A fitted model's guesses for real and hypothetical materials (not simulated directly):

- Pt(001) on YTaO4(−111) (M′-fergusonite structure): ML-r²SCAN+rVV10 (remark: this method failed a lab check) ideal work of separation (W$_{sep}$) 1.1 J/m^2
- Cu$_3$Au(111) on BaO(110): ML-r²SCAN+rVV10 (remark: this method failed a lab check) ideal work of separation (W$_{sep}$) 1.1 J/m^2